Q: What does ML-r²SCAN+rVV10 give for orthorhombic BaTiO$_{3}$(100) on trigonal Sb$_{2}$Te(0001) (remark: this method failed a lab check)?
A: The work of separation is 0.43 J/m^2.

Q: What does ML-r²SCAN+rVV10 give for β-Mg$_{2}$Si(110) on β-PbF$_{2}$(110), coincidence cell 2 (remark: this method failed a lab check)?
A: The work of separation is 1.46 J/m^2.

Task: estimate the ML-r²SCAN+rVV10 result for orthorhombic MoO$_{3}$(100) on columbite CaNb$_{2}$O$_{6}$(010) (remark: this method failed a lab check).
Answer: work of separation 0.39 J/m^2

Q: What does ML-r²SCAN+rVV10 give for orthorhombic YCuS$_{2}$(100) on stannite Ag$_{2}$ZnSnS$_{4}$(110) (remark: this method failed a lab check)?
A: The work of separation is 0.70 J/m^2.

Q: What does ML-r²SCAN+rVV10 give for hexagonal AlN(10$\bar{1}$0) on cubic BN(110) (remark: this method failed a lab check)?
A: The work of separation is 1.21 J/m^2.

Q: What does ML-r²SCAN+rVV10 give for cubic In$_{2}$O$_{3}$(110) on monoclinic Y$_{2}$MoO$_{6}$(010) (remark: this method failed a lab check)?
A: The work of separation is 1.72 J/m^2.

Task: estimate the ML-r²SCAN+rVV10 result for tetragonal TiH$_{2}$(101) on rhombohedral NiS(10$\bar{1}$1) (remark: this method failed a lab check).
Answer: work of separation 1.90 J/m^2

Task: estimate the ML-r²SCAN+rVV10 result for Cmcm Ta3N5(001) on P212121 ZnO2H2(001) (remark: this method failed a lab check).
Answer: work of separation 1.82 J/m^2